Surrogate-model predictions

| Compound | Theory | Remark | Work of separation [J/m²] |
|---|---|---|---|
| P-6m2 MoP(10-11) on Cmce Bi2TeO6(110) | ML-estimated r²SCAN+rVV10 | this method failed a lab check: work of separation | 2.49 |
| Pnma SrCaSn(001) on R-3c CaCO3(0001) | ML-estimated r²SCAN+rVV10 | - | 1.19 |
| cubic Pb (100)/tetragonal Ta3B2 (111) interface | ML-estimated r²SCAN+rVV10 | - | 2.27 |
| Ba (110)/tugarinovite-type WO2 (111) | ML-estimated r²SCAN+rVV10 | this method has passed no lab check, and failed one on pairs that react | 1.6 |
| P63/mmc Ti2InN(0001) on Pnnm InS(010) | ML-estimated r²SCAN+rVV10 | this method failed a lab check: work of separation | 4.02 |
| tetragonal Hf3Ge2 (111)/tetragonal ZnGeP2 (110) interface | ML-estimated r²SCAN+rVV10 | this method failed a lab check: work of separation | 2.84 |
| orthorhombic Cu2SnTe3 (101)/cubic NdPt2 (100) interface | ML-estimated r²SCAN+rVV10 | - | 2.11 |
| tetragonal MoSi2 (001)/cubic NiO (100) interface | ML-estimated r²SCAN+rVV10 | this method failed a lab check: work of separation | 1.37 |
| hexagonal Re (0001)/cubic TmIn3 (110) interface | ML-estimated r²SCAN+rVV10 | - | 2.81 |
| P63/mmc Re(10-10) on Fm-3m HfO2(111) | ML-estimated r²SCAN+rVV10 | this method failed a lab check: work of separation | 1.41 |
| rhombohedral AlF3 (0001)/orthorhombic BeO2H2 (101) interface | ML-estimated r²SCAN+rVV10 | - | 1.16 |
| tetragonal MoB (001)/cubic Gd2Ti2O7 (100) interface | ML-estimated r²SCAN+rVV10 | this method failed a lab check: work of separation | 1.44 |
| orthorhombic CoGe2 (110)/rhombohedral NaScO2 (0001) interface | ML-estimated r²SCAN+rVV10 | this method failed a lab check: work of separation | 0.75 |
| Sr(111) on CaTiO3(001) (orthorhombic perovskite structure) | ML-estimated r²SCAN+rVV10 | this method failed a lab check: a work of adhesion's change between two substrates | 1.04 |
| hexagonal Zr (10-11)/cubic HfC (100) interface | ML-estimated r²SCAN+rVV10 | - | 3.23 |
| orthorhombic Pb2OClF (010)/cubic MgO (100) interface | ML-estimated r²SCAN+rVV10 | - | 0.27 |